Predictions of a model fitted to DFT for possibly hypothetical materials (not first-principles results).

[an ML model of the study of adsorption in HSE06 (starting from r²SCAN's structures)] cubic Sc2Cr3GeP3 [P-43m, #215], (1 0 0) surface: adsorption energy of H by HSE06 = -0.51 eV